Predictions of a model fitted to DFT for materials that may not exist (not calculations):

Formula & Case & Method & Heat of solution ΔH_sol from the pure element [eV] \\
\hline
body-centered cubic Ta & isolated Si solute atom & ML-r²SCAN & -0.7 \\